Q: What does ML-r2SCAN and r2SCAN+rVV10 give for SnSiS3 (space group P21/c)?
A: The static dielectric constant ε_0 is 19.

Task: estimate the ML-HSE06 result for BLuO3 (space group Ibca).
Answer: static dielectric constant ε_0 10

Task: estimate the ML-r2SCAN result for Lu2BaMnO6 (space group P21/c).
Answer: static dielectric constant ε_0 22

Q: What does ML-r2SCAN0 give for ZnRh2O4 (space group Fd-3m)?
A: The static dielectric constant ε_0 is 9.

Q: What does ML-r2SCANh give for Na7VO6 (space group R3)?
A: The static dielectric constant ε_0 is 8.

Q: What does ML-r2SCAN+U and HSE06 give for Fe2Ga2Sb2O9 (space group Pm)?
A: The static dielectric constant ε_0 is 15.

Task: estimate the ML-r2SCAN result for K2Ho2B2SO10 (space group P-1).
Answer: static dielectric constant ε_0 8

Task: estimate the ML-r2SCAN result for MgBeTe2 (space group R3m).
Answer: static dielectric constant ε_0 8

Task: estimate the ML-r2SCAN and r2SCAN+rVV10 result for In2SnTe4 (space group I-4).
Answer: static dielectric constant ε_0 24

Task: estimate the ML-r2SCAN result for Ca4MgHgAs4 (space group P21).
Answer: static dielectric constant ε_0 19

Task: estimate the ML-r2SCAN+U and HSE06 result for ZnCoAs2O7 (space group P1).
Answer: static dielectric constant ε_0 9

Q: What does ML-r2SCAN+U and HSE06 give for NH4FeMo2O8 (space group Pnma)?
A: The static dielectric constant ε_0 is 9.

Q: What does ML-r2SCAN and r2SCAN+rVV10 give for InS (space group P63/mmc)?
A: The static dielectric constant ε_0 is 9.

Q: What does ML-r2SCAN+rVV10 give for Sr7Sb2F20 (space group Imm2)?
A: The static dielectric constant ε_0 is 11.

Task: estimate the ML-r2SCANh result for Ca3AcV3O12 (space group P21).
Answer: static dielectric constant ε_0 12

Q: What does ML-r2SCAN give for K2Fr3P3O10 (space group C2/c)?
A: The static dielectric constant ε_0 is 7.

Task: estimate the ML-r2SCAN+U and HSE06 result for LaNiWO6 (space group Cmmm).
Answer: static dielectric constant ε_0 27

Q: What does ML-r2SCAN and r2SCAN+rVV10 give for Sn(HSeO3)2 (space group P-1)?
A: The static dielectric constant ε_0 is 7.

Q: What does ML-HSE06 give for CaWO4 (space group P2/c)?
A: The static dielectric constant ε_0 is 13.

Q: What does ML-r2SCAN give for Y6BeSi2S14 (space group P3)?
A: The static dielectric constant ε_0 is 16.

Q: What does ML-r2SCAN and r2SCAN+rVV10 give for RbIn(IO3)4 (space group P-1)?
A: The static dielectric constant ε_0 is 11.

Q: What does ML-r2SCAN give for Na2NiH6 (space group Fm-3m)?
A: The static dielectric constant ε_0 is 6.4.

Task: estimate the ML-r2SCAN+U and HSE06 result for KCrSnO4 (space group Pm).
Answer: static dielectric constant ε_0 8

Task: estimate the ML-r2SCAN and HSE06 result for Na2FeGeS4 (space group Pc).
Answer: static dielectric constant ε_0 7

Task: estimate the ML-PBEsol+U result for Er2Sn2O7 (space group P4mm).
Answer: static dielectric constant ε_0 21

Q: What does ML-r2SCAN+U and HSE06 give for As6CoO8(SeO4)2 (space group C2)?
A: The static dielectric constant ε_0 is 7.

Q: What does ML-r2SCAN and HSE06 give for Ba2CdB6O12 (space group R-3)?
A: The static dielectric constant ε_0 is 8.

Q: What does ML-r2SCAN give for CsRbCdPb (space group P21/m)?
A: The static dielectric constant ε_0 is 15.

Task: estimate the ML-HSE06 result for CsCaInS3 (space group C2/c).
Answer: static dielectric constant ε_0 10

Task: estimate the ML-r2SCAN result for CuGa5S8 (space group F-43m).
Answer: static dielectric constant ε_0 14

Q: What does ML-HSE06 give for C12H12CoO6 (space group R3m)?
A: The static dielectric constant ε_0 is 3.8.

Q: What does ML-r2SCAN and r2SCAN+rVV10 give for Zn5Al4S11 (space group P1)?
A: The static dielectric constant ε_0 is 8.